Read every value below as a machine-learned estimate of what the stated method would give, not as a calculation or measurement. Some random noise has been added.

Based on ML-predicted HSE, the binding energy (positive if they attract) (between neutral defects) for the V_Ge-La_Ge associate in α-quartz GeO2 is estimated at 3.9 eV.
The ML-predicted HSE data give the neutral-pair binding energy for the Si_S substitutional defect directly beside a single Ge atom replacing W in WS2 monolayer as about 1.6 eV.
Based on ML-predicted HSE, the overall cluster binding energy (all species neutral, positive when more stable than the fully separated parts) for a vacant site bordered by three Bi and one C in substitutional positions in α-Ge is estimated at about 5.0 eV.
Within the ML-predicted r²SCAN approximation, the relaxed adhesion energy (work per area to split the interface, minimized over which surface keeps the impurity) for Au(111) on zinc blende-structured SiC(110) with 1.3e15 atoms/cm² of F trapped beneath the film (remark: not checked against measurements) takes the value 0.17 J m-2.
